Surrogate-model predictions for materials that may not exist:

When NaSnI₃ [I4/m] is calculated with ML-HSE06+D3, the predicted band gap is 2.59 eV. We ran ML-r²SCAN+rVV10 on KCl(100) with a MnAs(101̄0) overlayer (remark: this method failed a lab check) and found that its work of separation is 0.19 J/m².